Values estimated by a neural network for possibly hypothetical materials (not simulated directly)

| formula | space group | system | functional | result |
|---|---|---|---|---|
| BiClHfSSe2 | Pnma | - | ML-r2SCAN+rVV10 | average lattice thermal conductivity κ_L at 300 K without isotope scattering (Boltzmann transport equation, r2SCAN) 2.0 W/mK |
| CdSiTe3 | I-42d | - | ML-r2SCAN+rVV10 | average lattice thermal conductivity κ_L at 300 K without isotope scattering (Boltzmann transport equation, r2SCAN) 2.0 W/mK |
| AsFeHfO6 | P-31c | T = 300 K | ML-r2SCAN+U | monoisotopic lattice thermal conductivity 6 W/mK |
| F3Ge3O4P | P1 | temperature: 300 | ML-r²SCAN | average lattice thermal conductivity κ_L at 300 K without isotope scattering (Boltzmann transport equation, r2SCAN) 1.0 W/mK |
| In12O41Po3Te3W6 | Ama2 | - | ML-r²SCAN | average lattice thermal conductivity κ_L at 300 K without isotope scattering (Boltzmann transport equation, r2SCAN) 1.9 W/mK |
| lanthanum oxycyanamide | P-3m1 | T = 300 K | ML-r²SCAN | monoisotopic lattice thermal conductivity 7 W/mK |
| CuInO11V2W | Amm2 | T = 300 K | ML-r2SCAN+U | monoisotopic lattice thermal conductivity 2.7 W/mK |
| Cs6HgMgMn9Te14 | Pnma | T = 300 K | ML-r2SCAN+rVV10 | monoisotopic lattice thermal conductivity 0.4 W/mK |
| Ga2MnMoO6 | C2/c | T = 300 K | ML-r2SCAN+U | monoisotopic lattice thermal conductivity 11 W/mK |
| Be3F9RbZn | P-6c2 | T = 300 K | ML-r²SCAN | monoisotopic lattice thermal conductivity 1.3 W/mK |
| ordered YAgTe0.125Se0.875S | P-1 | T = 300 K | ML-r2SCAN+rVV10 | monoisotopic lattice thermal conductivity 0.7 W/mK |
| Tl2HfO3 | P21/m | - | ML-r2SCAN+rVV10 | average lattice thermal conductivity κ_L at 300 K without isotope scattering (Boltzmann transport equation, r2SCAN) 1.8 W/mK |
| AlBMn2S4 | I-4 | T = 300 K | ML-r²SCAN | monoisotopic lattice thermal conductivity 9 W/mK |
| C3CsN9Na2Si3 | Pc | - | ML-r2SCAN+rVV10 | average lattice thermal conductivity κ_L at 300 K without isotope scattering (Boltzmann transport equation, r2SCAN) 2.4 W/mK |
| AgPS3Te | P4122 | T = 300 K | ML-r2SCAN+rVV10 | monoisotopic lattice thermal conductivity 0.6 W/mK |
| O6Sr2TaTm | P21/c | - | ML-r²SCAN | average lattice thermal conductivity κ_L at 300 K without isotope scattering (Boltzmann transport equation, r2SCAN) 3 W/mK |